The room-temperature ML-estimated Debye temperature of Ni4Sb8.04Sn3.96 comes to 250 K.